Properties predicted by machine learning:

With ML-r²SCAN, we obtain for Ta2RhS6 in C2/m a LSPR quality factor −ε′/ε″ (λ = 633 nm) of 0.00.
Calculations on Mg10Zn9Sn2Pt3 in Fmmm with ML-r²SCAN yield a LSPR quality factor −ε′/ε″ (λ = 633 nm) of 1.01.
Calculations on AgSn2Te2Pd in Pc with ML-r²SCAN yield a LSPR quality factor −ε′/ε″ (λ = 633 nm) of 0.01.
With ML-r²SCAN, we obtain for Ba3Mn2Al in C2/m a LSPR quality factor −ε′/ε″ (λ = 633 nm) of 0.21.
With ML-r²SCAN, we obtain for Ti2In3Sb in I4_1/amd a LSPR quality factor −ε′/ε″ (λ = 633 nm) of 0.02.
Calculations on MoFe15 in Pm-3m with ML-r²SCAN yield a LSPR quality factor −ε′/ε″ (λ = 633 nm) of 0.04.
Calculations on BaSrCo3Si in Pmn2_1 with ML-r²SCAN yield a LSPR quality factor −ε′/ε″ (λ = 633 nm) of 0.05.
With ML-r²SCAN, we obtain for Nb2Zn12Ag9Ir3 in P4/mmm a LSPR quality factor −ε′/ε″ (λ = 633 nm) of 0.52.